# Estimates from a network trained on simulations for materials that may not exist (not simulated directly)

ML-r²SCAN+rVV10 run on GaSI (Pnnm), (210) surface finished: ionization potential = 6.38 eV
ML-r²SCAN+rVV10 run on monoclinic SbTaO4 (P21/m), (010)-oriented surface finished: ionization potential = 6.24 eV
ML-r²SCAN run on VRhBi2O7 (I-4m2), (001) surface finished: ionization potential = 4.98 eV
ML-r²SCAN run on orthorhombic Li2AgNbS4 (Pmn21), (010)-oriented surface finished: ionization potential = 6.21 eV
ML-r²SCAN run on monoclinic SrCuTeO5 (C2/c), (100)-oriented surface finished: ionization potential = 5.48 eV
ML-r²SCAN run on rhombohedral SiBPN4 (R3), (11-20)-oriented surface finished: ionization potential = 6.44 eV
ML-r²SCAN+rVV10 run on MoO2H2 (Cmcm), (001) surface finished: ionization potential = 4.67 eV
ML-r²SCAN run on orthorhombic Be4AlGeSe4 (Cmc21), (110)-oriented surface finished: ionization potential = 5.13 eV
ML-r²SCAN+U run on NaGaSn2O6 (C2/c), (110) surface finished: ionization potential = 7.15 eV
ML-r²SCAN run on monoclinic K3Al2Sc3O12 (C2/c), (010)-oriented surface finished: ionization potential = 3.90 eV
ML-r²SCAN+rVV10 run on monoclinic MgSiAsN (Cc), (010)-oriented surface finished: ionization potential = 5.30 eV
ML-r²SCAN+U+rVV10 run on CdMg2V2Te8 (P21/c), (101) surface finished: ionization potential = 5.34 eV
ML-r²SCAN+U run on monoclinic WTeO6 (P21), (001)-oriented surface finished: ionization potential = 8.18 eV
ML-r²SCAN+rVV10 run on LiAlSi2As4 (P-42c), (211) surface finished: ionization potential = 5.12 eV
ML-r²SCAN run on orthorhombic ZrNbN3 (Pnma), (100)-oriented surface finished: ionization potential = 5.78 eV
ML-r²SCAN run on monoclinic K2Nb3SbO11 (C2), (30-1)-oriented surface finished: ionization potential = 6.29 eV
ML-r²SCAN run on monoclinic KHI2 (P21/m), (012)-oriented surface finished: ionization potential = 6.24 eV
ML-r²SCAN run on monoclinic Sr2YGaO5 (P21/c), (100)-oriented surface finished: ionization potential = 5.52 eV
ML-r²SCAN run on monoclinic Sc4PdO8 (C2/m), (20-1)-oriented surface finished: ionization potential = 6.90 eV
ML-r²SCAN+rVV10 run on LiCdP (F-43m), (111) surface finished: ionization potential = 3.70 eV
ML-r²SCAN+rVV10 run on CuGa(HPO4)(PO4)·2H2O (P21), (001) surface finished: ionization potential = 7.30 eV
ML-r²SCAN run on orthorhombic Ba2Pa2O7 (Imma), (011)-oriented surface finished: ionization potential = 4.72 eV
ML-r²SCAN run on orthorhombic LaAl2AmO6 (Imm2), (141)-oriented surface finished: ionization potential = 4.50 eV
ML-r²SCAN run on orthorhombic RbNa2AuO2 (Pnnm), (110)-oriented surface finished: ionization potential = 2.46 eV
ML-r²SCAN run on Sr3MgSi2O8 (P-3m1), (11-20) surface finished: ionization potential = 5.98 eV
ML-r²SCAN+rVV10 run on tetragonal InSn9O13F13 (I41/amd), (001)-oriented surface finished: ionization potential = 8.43 eV
ML-r²SCAN+rVV10 run on BaGa2O4 (P63), (10-10) surface finished: ionization potential = 5.12 eV
ML-r²SCAN+rVV10 run on monoclinic CaGa2Ge2As2 (P21), (103)-oriented surface finished: ionization potential = 4.27 eV
ML-r²SCAN run on monoclinic ScCoCl4 (P21/c), (001)-oriented surface finished: ionization potential = 6.50 eV
ML-r²SCAN+rVV10 run on trigonal Ce2H2IBr3 (P3m1), (01-13)-oriented surface finished: ionization potential = 4.66 eV
ML-r²SCAN+rVV10 run on tetragonal Rb2PbCl4 (I4/mmm), (101)-oriented surface finished: ionization potential = 5.64 eV
ML-r²SCAN+rVV10 run on monoclinic LaNbSe4 (P2/c), (10-1)-oriented surface finished: ionization potential = 5.59 eV